{"compound": "glassy Al0.81Sc0.19O1.5", "method": "an ML model of a learned potential", "density [g/cm^3]": 3.12}
{"compound": "Gd9BiO15", "space_group": "P-1", "method": "ML-HSE", "estimated band gap [eV]": 4.00}
{"compound": "Na3LaRh2O6", "space_group": "C2/m", "method": "ML-HSE", "estimated band gap [eV]": 3.24}
{"compound": "Sc4As3P", "space_group": "P6_3/mcm", "method": "ML-r²SCAN", "bulk elastic modulus [GPa]": 93}
{"compound": "Sn/SiGe(110) interface", "method": "ML-r²SCAN", "interface energy E_int [J/m^2]": 0.55}
{"compound": "MnCr2Se4", "space_group": "Fd-3m", "system": "neutral Se vacancy, μ_Se at the Se-rich limit", "method": "ML-r2SCAN+rVV10", "energy of formation [eV]": 3.45}
{"compound": "Ti6Ta2O6Te", "space_group": "I4/mmm", "method": "ML-r²SCAN", "shear modulus of elasticity [GPa]": 67}
{"compound": "glassy SiO2-La2O3-HfO2 (25.1 mol% HfO2 and 19.8 mol% La2O3, balance SiO2)", "method": "ML-r2SCAN+rVV10", "remark": "a learned potential made the glass", "Young modulus [GPa]": 84}
{"compound": "CuPtO3", "space_group": "Cmmm", "method": "ML-HSE", "estimated band gap [eV]": 1.78}
{"compound": "glassy Si37Sb32Te20Se11", "method": "ML-r2SCAN with HSE06's shift", "remark": "a learned potential made the glass; this method failed a lab check", "estimated Tauc optical gap [eV]": 0.66}
{"compound": "Sn(100) on GaN(10−10) (wurtzite structure)", "method": "ML-r2SCAN+rVV10", "remark": "this method failed a lab check", "work of separation (WoS) [J/m^2]": 1.23}
{"compound": "Pt2HfO6", "space_group": "Pnnm", "method": "ML-r²SCAN", "electron effective mass m* [m0]": 0.96}
{"compound": "LiNbSi5B2", "space_group": "Cm", "method": "ML-r²SCAN", "estimated band gap [eV]": 0.00}
{"compound": "Ta2NbB3O12", "space_group": "I4_1/amd", "system": "neutral O vacancy, μ_O at the O-rich limit", "method": "ML-r²SCAN", "energy of formation [eV]": 5.69}
{"compound": "Au(110) (Fm-3m)/OsSi(100) (P2_13)", "method": "ML-r2SCAN+rVV10", "remark": "this method failed a lab check", "work of interfacial separation [J/m^2]": 2.88}
{"compound": "C4H9NO2S", "space_group": "P-1", "method": "ML-r²SCAN", "electron effective mass m* [m0]": 3.7}